Estimated by a model fitted to DFT

Crystal, Space group, System, Functional, Migration barrier [eV]
boron arsenide (BAs), "F-43m, no. 216", "migration of the Nb_B–V_B pair, zinc-blende, net charge 0", ML-estimated r²SCAN, 3.82
zinc telluride (ZnTe), -, "Be hopping between interstitial positions, doubly positive", ML-HSE, 0.55
silicon carbide (SiC), "F-43m, no. 216", "P hopping between interstitial positions, 3C, singly negative", ML-estimated HSE, 1.76
cuprous oxide (Cu2O), "Pn-3m, no. 224", "Cr hopping between interstitial positions, cuprite, net charge 0", ML-predicted HSE, 0.67
calcium fluoride (CaF2), "Fm-3m, no. 225", "Au hopping between interstitial positions, fluorite-type, doubly positive", ML-estimated HSE, 1.92
ZrO2, P21/c, "Ni migration by the interstitial mechanism, monoclinic, charge +1", ML-estimated HSE, 2.45
magnesium oxide (MgO), -, "Ni hopping between interstitial positions, singly positive", ML-predicted r²SCAN, 0.29
gallium phosphide (GaP), -, "Zr hopping between interstitial positions, net charge +4", surrogate r²SCAN, 2.32
hafnium oxide (HfO2), "P2_1/c, no. 14", "Co hopping between interstitial positions, monoclinic, triply positive", ML-predicted HSE, 3.81
silicon (Si), -, "migration of the Se_Si–V_Si pair, doubly positive", ML-estimated r²SCAN, 1.98
GeO2, P42/mnm, "N migration by the interstitial mechanism, rutile, charge +3", surrogate HSE, 1.15
indium phosphide (InP), -, "W hopping between interstitial positions, singly positive", ML-predicted r²SCAN, 1.03
C, Fd-3m, "Si migration by the interstitial mechanism, diamond-cubic, charge +4", surrogate r²SCAN, 2.97
alumina (Al2O3), "R-3c, no. 167", "W hopping between interstitial positions, corundum, net charge +4", estimated r²SCAN, 4.18
beryllium oxide (BeO), "P6_3mc, no. 186", "Fe hopping between interstitial positions, wurtzite, triply positive", estimated r²SCAN, 1.55
titanium dioxide (TiO2), "I4_1/amd, no. 141", "Fe hopping between interstitial positions, anatase, singly positive", ML-HSE, 0.8
zirconium silicate (ZrSiO4), "I4_1/amd, no. 141", "Sb hopping between interstitial positions, zircon-type, singly negative", estimated r²SCAN, 0.5
nickel monosilicide (NiSi), "Pnma, no. 62", "migration of the F_Ni–V_Ni pair, orthorhombic", surrogate r²SCAN, 1.99
WS2, P63/mmc, "Br migration by the interstitial mechanism, bulk 2H, charge +1", surrogate r²SCAN, 0.57
aluminum nitride (AlN), -, "Si hopping between interstitial positions, doubly negative", ML-predicted r²SCAN, 1.41
cadmium telluride (CdTe), -, "Zr hopping between interstitial positions, net charge +4", surrogate r²SCAN, 1.57
gallium arsenide (GaAs), -, "Hf hopping between interstitial positions, singly positive", estimated r²SCAN, 1.97
hafnium silicate (HfSiO4), "I4_1/amd, no. 141", "Ge hopping between interstitial positions, zircon-type, doubly positive", ML-predicted r²SCAN, 0.64
yttrium oxide (Y2O3), "Ia-3, no. 206", "migration of the Hf_Y–V_Y pair, bixbyite, doubly negative", ML-predicted HSE, 3.19
tin dioxide (SnO2), "P4_2/mnm, no. 136", "Pt hopping between interstitial positions, rutile, net charge 0", surrogate r²SCAN, 0.63
germanium (Ge), -, "Hf hopping between interstitial positions, singly positive", surrogate r²SCAN, 1.84
zinc oxide (ZnO), -, "Ru hopping between interstitial positions, doubly positive", ML-predicted HSE, 1.69